Surrogate-model predictions

Calculations on Pm-3m NiAl(110) on Pm-3m Ba3SnO(100) with ML-r2SCAN+rVV10 yield a work of separation W_sep of 1.64 J/m^2.